Crystal & Symmetry & System & Functional & Result \\
\hline
Br3ClFr2Pt & Amm2 & - & ML-r2SCAN with spin–orbit coupling & r2SCAN band gap with spin-orbit coupling 1.8 eV \\
Ga3Sn5Y2 & P-4m2 & - & ML-r2SCAN & longitudinal speed of sound 3.6 km s⁻¹ \\
C6H8INSb3 & P21/c & - & ML-r2SCAN+rVV10 & predicted E_g^dir 1.7 eV \\
P63/m Ba4Ta2O9(10-12) on P42/mnm RuO2(100), fit 4 & - & - & ML-r2SCAN+rVV10 & shortest interatomic distance across the interface 1.9 Å \\
Co2O3V & Immm & - & ML-r2SCAN+U & vibrational free energy at 600 K -55 meV/atom \\
GdO16PaZr6(1 0 0) surface & I-4m2 & - & ML-r2SCAN & average surface stress (f_xx + f_yy)/2 (positive in tension) 2.7 N/m \\
BaCoNiP2 & P2/m & - & ML-r2SCAN & lowest plasmon excitation energy 14 eV \\
AlBaGaS4 & Fddd & at T = 300 K & ML-r2SCAN & 100 × κ_C/(κ_P + κ_C) 5 \\